Rough figures, taken from calculations and perturbed at random.

Method: approximate hybrid DFT (HSE06); property: binding energy for neutral defects (isolated defects minus complex); structure: an oxygen divacancy in magnesia (Fm-3m, no. 225); value: about 0.1 eV.
Question: For the SnSe(100) (Pnma)/rhombohedral BaNiF6(11-20) heterojunction, what is the electron barrier from the substrate into the film in approximate r²SCAN+rVV10 with HSE06 band edges? Answer: about 0.85 eV.
For the solute segregation energy at the strongest trapping site for molybdenum containing dissolved lithium at 600 kelvin, the approximate DFT (r2SCAN) value is -1.1 eV.
The approximate hybrid DFT (HSE06) value of the binding energy for neutral defects (isolated defects minus complex) for a complex of substitutional Si and substitutional C in alpha-germanium is 0.50 eV.
The approximate r²SCAN+rVV10 with HSE06 band edges value of the hole barrier from the bottom layer into the top layer for a bilayer with MoxW1−xS2 (x = 0.5) on top of WS2 (remark: this method failed a lab check: barrier for holes) is 0.3 eV.
In the case of In0.25Al0.3125Ga0.4375As0.6875Sb0.3125/InP on InP(110), the electron barrier from the first layer into the second layer from approximate HSE06 + spin-orbit coupling is about -0.2 eV.
Turning to the ZnSe–Zn0.375Cd0.625S0.75Se0.25 heterointerface, coherently strained to (001)-oriented GaAs, the approximate HSE06 + spin-orbit coupling electron barrier from the first layer into the second layer amounts to about -0.49 eV.
If you need the dopant segregation energy (interface minus Si bulk) for Pb_Ge or Pb_Si at the Ge/Si(001) interface (1.69×10¹⁴ atoms/cm²), approximate DFT (r2SCAN) gives about -0.06 eV.
Approximate r²SCAN+rVV10 puts the work of interfacial separation for cubic PtAl(100) with a hexagonal Ti2AlC(0001) overlayer at about 3.8 J m-2.
The table lists the approximate DFT (r2SCAN) binding energy for (Si(Hf)–Si(Hf)) (q = +3) from Si(Hf) (q = +1) + Si(Hf) (q = +2) (isolated defects minus complex) for Si on Hf's site next to Si on Hf's site in HfSiO4 (I41/amd) (remark: the host may rearrange around Si_Hf(+2)) as about 0.91 eV.
